Output of a DFT surrogate for possibly hypothetical materials

| Compound | Space group | Method | Unscreened plasma frequency [eV] |
|---|---|---|---|
| tetragonal Cr3 Cu3 Fe10 Rh8 | P4/mmm | ML-r2SCAN meta-GGA | 3.50 |
| Cu2PTe3 | Imm2 | ML-r2SCAN meta-GGA | 3.19 |
| monoclinic As2 Sb1 Tm1 | Pm | ML-r2SCAN+rVV10 | 1.03 |
| rhombohedral Al3 Ga1 U2 | R-3m | ML-r2SCAN meta-GGA | 2.55 |
| NiCu3Al2 | Cmmm | ML-r2SCAN meta-GGA | 6.77 |
| monoclinic Co1 Ir4 Pt3 | C2/m | ML-r2SCAN meta-GGA | 5.16 |
| monoclinic C1 Ga1 Ti3 | C2/m | ML-r2SCAN meta-GGA | 2.63 |
| tetragonal Mn2 Si1 Zn1 | P4/mmm | ML-r2SCAN meta-GGA | 3.79 |
| TiTa2Ru5B2 | P4/mbm | ML-r2SCAN meta-GGA | 2.70 |
| orthorhombic Cu1 Ga6 Os1 | Cmmm | ML-r2SCAN meta-GGA | 3.99 |
| ZrTiTe3 | P21/m | ML-r2SCAN+rVV10 | 1.57 |
| orthorhombic Al1 Ce1 Hf1 | Pnma | ML-r2SCAN meta-GGA | 1.83 |
| tetragonal O7 Re2 Tc1 | I-4m2 | ML-r2SCAN meta-GGA | 3.17 |
| tetragonal Er1 In1 O2 | I41/amd | ML-r2SCAN meta-GGA | 2.07 |
| In14CuGe | Cmmm | ML-r2SCAN meta-GGA | 7.50 |
| tetragonal Ca4 Mg5 Sr1 | P4/mmm | ML-r2SCAN meta-GGA | 5.02 |